* monoclinic RuFeP₄ (P2/m, No. 10), at 300 K: ML-r²SCAN percentage contribution of tunneling to thermal conductivity 0